Estimated by a model fitted to DFT

diamond cubic Si [Fd-3m], In occupying one Si site with interstitial N as its nearest neighbour
functional: ML-HSE06
remark: shallow levels aren't counted
energy of the 0/-1 transition above the valence band top: 1.12 eV

4H-SiC [P63mc], C_Si-Ti_C pair
functional: ML-HSE06
remark: shallow levels aren't counted
thermodynamic charge transition level (+2/+1) from the valence band: 0.54 eV

monoclinic HfO2, interstitial Cu atom adjacent to a vacancy left by a missing O atom
functional: ML-predicted HSE06
remark: shallow levels aren't counted
(+4/+3) level measured from the valence band maximum: 1.53 eV

α-quartz SiO2, Ga_O-Y_Si pair
functional: estimated HSE06
remark: shallow levels aren't counted
thermodynamic -1/-2 level above the valence band: 6.21 eV

rutile GeO2, Mn at a Ge site paired with interstitial Mn
functional: estimated HSE06
remark: shallow levels aren't counted
ε(+4/+3) above the valence band maximum: 0.37 eV

sinoite (Si2N2O), single H interstitial paired with the Mn interstitial at nearest-neighbour distance
functional: ML-HSE06
remark: shallow levels aren't counted
position of the +3/+2 level above the VBM: 0.98 eV

β-Ga2O3, V_Ga-Co_i pair
functional: ML-HSE06
remark: shallow levels aren't counted
ε(-1/-2) above the valence band maximum: 3.9 eV

HfZrO4 [Pc], interstitial Zr beside Sc on the Hf site, an ordered alloy
functional: ML-predicted HSE06
remark: shallow levels aren't counted
thermodynamic 0/-1 level above the valence band: 4.62 eV

α-Al2O3, complex of Ba in place of one Al atom and Ta substituting for Al
functional: ML-estimated HSE06
remark: shallow levels aren't counted
+3/+2 charge-state transition energy above the VBM: 0.48 eV

monoclinic ZrO2, Sc in place of one Zr atom next to substitutional Sn on the Zr sublattice
functional: ML-HSE06
remark: shallow levels aren't counted
-1/-3 ionization level above the VBM: 4.33 eV

β-Si3N4, complex of a Be_i interstitial and a manganese atom at an interstitial site
functional: ML-HSE06
remark: shallow levels aren't counted
+2/+1 charge-state transition energy above the VBM: 2.71 eV

C [Fd-3m], Si occupying one C site paired with the Be interstitial at nearest-neighbour distance
functional: ML-predicted HSE06
remark: shallow levels aren't counted
position of the +1/0 level above the VBM: 3.26 eV

cubic BAs [F-43m], Ti_B-Be_i complex
functional: estimated HSE06
remark: shallow levels aren't counted
+1/0 charge-state transition energy above the VBM: 1.05 eV

wurtzite ZnO [P63mc], nearest-neighbor pair of a Co_i interstitial and Cd substituting for Zn
functional: ML-predicted HSE06
remark: shallow levels aren't counted
transition level above valence band (+2/+1): 1.28 eV

h-BN, W on B's site next to interstitial Na
functional: ML-HSE06
remark: shallow levels aren't counted
energy of the 0/-1 transition above the valence band top: 5.23 eV

zinc-blende GaP, nearest-neighbour pair of a single Li atom replacing Ga and a single N atom replacing P
functional: ML-predicted HSE06
remark: shallow levels aren't counted
ε(-1/-2) above the valence band maximum: 0.57 eV

ZB GaAs, nearest-neighbor pair of Fe at a Ga site and Ca substituting for Ga
functional: estimated HSE06
remark: shallow levels aren't counted
E(0/-1) − E_VBM: 0.16 eV

hexagonal La2O3, C on O's site next to In on La's site
functional: ML-predicted HSE06
remark: shallow levels aren't counted
+2/0 level, VBM-referenced: 3.17 eV

bixbyite In2O3, nearest-neighbour configuration of Si substituting for In and the Ga_O substitutional defect
functional: surrogate HSE06
remark: shallow levels aren't counted
position of the +2/0 level above the VBM: 2.02 eV

tungstenite (WS2) [P63/mmc], nearest-neighbor pair of Ta in place of one W atom and Ge replacing a W atom
functional: surrogate HSE06
remark: shallow levels aren't counted
energy of the -2/-3 transition above the valence band top: 1.19 eV

alpha-BeO, Zn on Be's site next to interstitial N
functional: estimated HSE06
remark: shallow levels aren't counted
+2/+1 thermodynamic level (from VBM): 1.23 eV

zinc-blende ZnSe, Ga_Zn-Li_i complex
functional: ML-predicted HSE06
remark: shallow levels aren't counted
position of the +2/0 level above the VBM: 1.92 eV

wurtzite GaN [P63mc], Be_i-Be_i complex
functional: estimated HSE06
remark: shallow levels aren't counted
transition level above valence band (+2/+1): 3.04 eV

zinc-blende CdTe, As in place of one Te atom next to Li substituting for Cd
functional: ML-predicted HSE06
remark: shallow levels aren't counted
0/-1 level, VBM-referenced: 0.67 eV